# Surrogate-model predictions for possibly hypothetical materials (not first-principles results)

At the ML-r²SCAN+U level, SeMnCl4 (P21/c) shows a valence-band hole effective mass of 6.4 m_0.